Estimates for ideal, clean interfaces

{"formula": "MgO2H2(0001)/PbO(100)", "xc": "estimated r2SCAN+rVV10", "separation work [J m-2]": 0.29}